Within ML-r²SCAN, a simple hexagonal Sn(30-31) slab is found to have a work function of 4.2 eV.
amorphous AsS4 was studied in ML-r2SCAN+rVV10 (remark: a learned potential made the glass), where its ΔE_form equals 0.0 eV/atom.
Within ML-r2SCAN+rVV10 with HSE06 band edges, 1L-SnS2/Zr(10-10) (remark: this method failed a lab check) is found to have an n-type Schottky barrier height of 0.7 eV.
Within ML-r²SCAN, CrNb12O33 (C2) (remark: without LO-TO splitting) is found to have a maximum zone-center phonon frequency (no LO-TO splitting) of 1014 cm-1.
The (100) surface of C16H12RhN2O4 (P-1) was studied in ML-r2SCAN+rVV10, where its surface energy γ equals 0.1 J m-2.
a Bi2Ca2O12Ti3Zn(101) slab (C2) was studied in ML-r²SCAN, where its surface energy γ equals 1.0 J m-2.
Within ML-HSE, Cl6GaI2K3Pd (P2_1) is found to have an estimated band gap Eg of 2.7 eV.
A Sb substitutional on Te in O4SeTe (Cc) (growth conditions giving the lowest defect formation energy) was studied in ML-r2SCAN with HSE06 band edges (remark: further charges may be stable), where its E_form (EF at midgap) equals 0.3 eV.
Within ML-r2SCAN with HSE06 band edges, a ScPd2Ga/β-Ga2O3(-201) stack (remark: this method failed a lab check) is found to have an n-type Schottky barrier height of -0.2 eV.
amorphous SiN:H (70 at.% Si, 5 at.% N and 25 at.% H, 2.137 g/cc) was studied in ML-r2SCAN+rVV10 (remark: a learned potential made the glass), where its ΔE_form equals 0.1 eV/atom.
Within an ML model of the study of a defect (r2SCAN, against HSE06's band edges), an interstitial H atom in AsCeTe (Pnma) (remark: further charges may be stable) is found to have an E_form (mid-gap Fermi level, growth conditions favoring the defect) of 1.4 eV.
Fm-3m BaS(100) on Pnma Ca2Si(011) was studied in ML-r2SCAN+rVV10 with HSE06 band edges, where its valence-band offset (film minus the substrate) equals -3.0 eV.
Within ML-r2SCAN+rVV10, amorphous PbTi (atomic ratio Pb:Ti = 92:8) (remark: a learned potential made the glass) is found to have a ΔE_form of 0.0 eV/atom.
Within ML-r2SCAN with HSE06 band edges, a Sr substitutional on Ag in AgBiS2 (R-3m) (remark: further charges may be stable) is found to have a (0/+) thermodynamic transition level above the valence band edge of 1.1 eV.
amorphous InGeSiTe (atomic ratio In:Ge:Si:Te = 4:21:13:62) was studied in ML-r2SCAN+rVV10 (remark: a learned potential made the glass), where its Young's modulus of elasticity equals 21 GPa.
Within ML-r2SCAN+rVV10, P42/nmc ZrO2(100) on Cc Cu2SiSe3(010) (remark: this method failed a lab check) is found to have an interface separation energy of 1.6 J m-2.
Within ML-r²SCAN, amorphous W3Cu (remark: a learned potential made the glass) is found to have a ρ of 16.5 g/cm3.
Within ML-r2SCAN+rVV10, LaNO5Pb (Cm) (remark: without LO-TO splitting) is found to have a maximum zone-center phonon frequency (no LO-TO splitting) of 1417 cm-1.
Within ML-r2SCAN+rVV10 with HSE06 band edges, a N substitutional on S in ordered GeS0.875Se0.125 (R3m) (growth conditions giving the lowest defect formation energy) (remark: further charges may be stable) is found to have an E_form (EF at midgap) of 1.7 eV.
a SiO2(001) (P4_32_12)/monoclinic Ta2O5(110) junction was studied in ML-r2SCAN+rVV10 with HSE06 band edges, where its valence-band offset (film minus the substrate) equals -0.7 eV.
SrCd3HgTe5 (I4/mcm) was studied in ML-HSE06 with spin-orbit coupling where it matters, averaged at 300 K, over all directions, where its direction-averaged hole mass from HSE06 equals 0.6 mₑ.
Within ML-r²SCAN, IrNiSm2 (P2_1/m) is found to have a K0 of 93 GPa.
Mg2SbScTe6 (R3) was studied in ML-r2SCAN+rVV10, where its enthalpy of formation equals -0.7 eV/atom.
Within ML-RPBE, the (210) surface of SrO (Fm-3m) is found to have an adsorption energy of atomic hydrogen at the GGA-RPBE level of 0.6 eV.